Output of a DFT surrogate for possibly hypothetical materials (not simulated directly)

Q: What does ML-r²SCAN with hybrid band edges give for GaN covered by Ti2Y2O7 (remark: a learned potential made the glass; this method failed a lab check)?
A: The electron barrier is 1.06 eV.

Task: estimate the ML-r²SCAN with hybrid band edges result for 4H-SiC covered by Si0.8Nb0.2O1.8N0.2 (remark: a learned potential made the glass; this method failed a lab check).
Answer: electron barrier 1.24 eV